Within ML-r²SCAN, W2Fe2CoRhGa2 [R3m] is found to have a d ln μ/d ln V of the magnetic moment μ of 2.07.

Within ML-r²SCAN, AgYS₂O₈ [I4̄, #82] is found to have an average phonon wavenumber of 473 cm⁻¹.

ZnSrZrMg [F4̄3m, #216] was studied in ML-r²SCAN, where its optical dielectric constant (imaginary part, 633 nm) equals 16.4.

Within ML-r2SCAN+rVV10 with HSE06 band edges, Cl on S's site in LiScGeS4 [P4122] (in the growth that favours it most) (remark: further charges may be stable) is found to have a formation energy in the 0 charge state with the Fermi level at the valence band maximum of 0.65 eV.